# Approximate values from a learned model (not simulated directly)

Calculations on Co3Ni2Rh (Fddd, #70) with ML-r²SCAN yield a shear modulus of 94 GPa.

Calculations on amorphous Si0.69Hf0.31O0.8N0.8 with ML-r²SCAN with HSE06's shift (remark: a learned potential made the glass; this method failed a lab check) yield a predicted Tauc gap of 4.09 eV.

With ML-r²SCAN, we obtain for amorphous Cu63Al26B11 (remark: a learned potential made the glass; the modulus is about 15% above a fully relaxed glass's) a Young's modulus of 110 GPa.

Calculations on a substitutional F impurity at the O site (F_O) in Ag2GaAlO4 (P-3m1, #164) with ML-r²SCAN with HSE06 band edges (remark: further charges may be stable) yield a transition level above valence band (+1/0) of 2.37 eV.

Calculations on Ta3Nb28C21N11 (P6_3mc, #186) with ML-r²SCAN yield a bulk modulus of 314 GPa.

Calculations on TiZnCuSi2Pt9 (C2/m) with ML-r²SCAN yield a plasma frequency of 3.72 eV.

Calculations on a (001)-oriented surface of BaAgZnBi2 (I-4m2, #119) with ML-r²SCAN+rVV10 yield a work function of 2.45 eV.

With ML-HSE, we obtain for Ni3GeO5 (R-3m, #166) (remark: without LO-TO splitting) a highest zone-center phonon frequency of 721 cm-1.